{"formula": "Cs2Ba7Ac2Zn3Sn12O38", "sg": "P-1", "case": "at 300 K", "xc": "ML-r2SCAN", "isotopically pure lattice thermal conductivity [W m⁻¹ K⁻¹]": 3.0}
{"formula": "PbZrxTi1−xO3 (x = 0.5)/SrZrxSn1−xO3 (x = 0.25) heterojunction, (001) orientation, at the in-plane lattice constant of KNbO3", "xc": "an ML model of a dielectric-dependent hybrid + SOC", "remark": "this method failed a lab check", "electron barrier from the first layer into the second layer [eV]": 0.8}
{"formula": "Cd0.5625Mg0.4375S/AlAs on Ge(110)", "xc": "ML-HSE06 + SOC", "remark": "this method failed a lab check", "hole barrier from the first layer into the second layer [eV]": -1.5}
{"formula": "KCoW2O8", "sg": "P-1", "xc": "ML-r2SCAN+U", "incompressibility [GPa]": 51}
{"formula": "WRh2Ir", "sg": "Ama2", "xc": "ML-PBEsol", "shear modulus of elasticity [GPa]": 171}
{"formula": "melt-quenched amorphous GeO2–Al2O3–Sc2O3 (69.3 mol% GeO2, 26.8 mol% Al2O3, 3.9 mol% Sc2O3)", "xc": "an ML model of a learned potential", "ρ_mass [g/cm³]": 3.4}
{"formula": "Nd2Zr3O8Br2 (110)", "sg": "Pbcn", "xc": "ML-r2SCAN+rVV10", "surface energy [J/m2]": 0.9}
{"formula": "InAs0.0625P0.9375/AlAs0.4375Sb0.5625 on InP(001)", "xc": "ML-HSE06 + SOC", "remark": "this method failed a lab check", "electron barrier from the first layer into the second layer [eV]": 0.7}
{"formula": "YZrNi2Si2 (0001)", "sg": "P-6m2", "xc": "ML-PBEsol", "vacuum work function [eV]": 2.4}
{"formula": "melt-quenched amorphous Ge9Si26Se65 (at.%)", "xc": "ML-r2SCAN+D3", "remark": "a learned potential made the glass", "E_form [eV per atom]": -0.3}
{"formula": "As2O5", "sg": "Pmn21", "case": "(010) surface", "xc": "ML-r2SCAN+rVV10", "ionisation energy [eV]": 9.3}
{"formula": "La2MgIr2", "sg": "C2/c", "xc": "ML-r2SCAN", "heat of formation [eV per atom]": -0.7}
{"formula": "Ca2SiO4", "sg": "I4/mmm", "case": "H_i defect", "xc": "an ML model of the study of a defect (r2SCAN, against HSE06's band edges)", "remark": "further charges may be stable", "defect formation enthalpy at mid-gap EF under the growth conditions most favourable to the defect [eV]": 2.2}
{"formula": "cubic barium fluoride (110)/orthorhombic Gd3NbO7(010)", "xc": "ML-r2SCAN+rVV10 with HSE06 band edges", "remark": "4f levels left out", "hole barrier from the film into the substrate [eV]": -3.2}
{"formula": "TiAu2Rh", "sg": "P4332", "xc": "ML-r2SCAN", "free-carrier plasma frequency [eV]": 3.2}
{"formula": "melt-quenched amorphous Y2O3–SiO2–SrO (56.2 mol% Y2O3, 25 mol% SiO2, 18.8 mol% SrO)", "xc": "ML-r2SCAN+rVV10", "remark": "a learned potential made the glass", "E_form [eV per atom]": -3.7}
{"formula": "Ag4Ge2Te5", "sg": "R-3m", "xc": "ML-r2SCAN+rVV10", "predicted bandgap energy [eV]": 0.0}
{"formula": "Ga(IO3)3", "sg": "P63", "case": "Sn_Ga defect", "xc": "ML-r2SCAN with HSE06 band edges", "remark": "further charges may be stable", "acceptor ionization energy (0/-1) [eV]": 3.4}
{"formula": "Cs2K2MgIn2As4", "sg": "Pbcm", "xc": "ML-r2SCAN+rVV10", "incompressibility [GPa]": 23}
{"formula": "YBiTe4 (101)", "sg": "Pnma", "xc": "ML-r2SCAN+rVV10", "surface energy [J/m2]": 0.4}
{"formula": "tantalum(110)–lithium metasilicate-type lithium metasilicate (100) interface", "xc": "ML-r2SCAN+rVV10 with HSE06 band edges", "ΦBn [eV]": 2.1}
{"formula": "CaCrO4", "sg": "P21/c", "xc": "ML-r2SCAN", "εs": 10}
{"formula": "Co2Pt3O8", "sg": "P4332", "case": "(100) surface", "xc": "ML-r2SCAN+U", "ionisation energy [eV]": 5.7}
{"formula": "MgHg2S3", "sg": "Imm2", "case": "Li_Hg defect", "xc": "an ML model of the study of a defect (r2SCAN+rVV10, against HSE06's band edges, with one trapped carrier's self-interaction removed)", "remark": "further charges may be stable", "defect formation enthalpy at mid-gap EF under the growth conditions most favourable to the defect [eV]": 0.3}
{"formula": "Al3InBrF7", "sg": "Immm", "xc": "ML-r2SCAN", "heat of formation [eV per atom]": -3.1}
{"formula": "melt-quenched amorphous ZrO2–Ga2O3–HfO2 (85.4 mol% ZrO2, 8.1 mol% Ga2O3, 6.5 mol% HfO2)", "xc": "ML-r2SCAN", "remark": "a learned potential made the glass", "εs": 22}
{"formula": "Eu2BaO4", "sg": "Pmmn", "xc": "ML-r2SCAN", "free-carrier plasma frequency [eV]": 0.5}
{"formula": "MgTiO3 (11-20)", "sg": "R3c", "case": "from the bulk band edges", "xc": "ML-HSE06", "ionisation energy [eV]": 8.3}
{"formula": "EuY6AgAs3", "sg": "Imm2", "case": "(101) surface", "xc": "ML-r2SCAN", "vacuum work function [eV]": 3.0}
{"formula": "ZnScMoS4", "sg": "Imma", "xc": "ML-r2SCAN and r2SCAN+rVV10", "εs": 13}
{"formula": "Zn2NbO(PO4)2F", "sg": "P21", "xc": "ML-r2SCAN", "electron effective mass m* [m₀]": 5}
{"formula": "WMoSe4", "sg": "P-3m1", "case": "V_Mo defect, in the growth that favours it most", "xc": "ML-r2SCAN+rVV10 with HSE06 band edges", "remark": "further charges may be stable", "defect formation enthalpy with the Fermi energy at midgap [eV]": 3.5}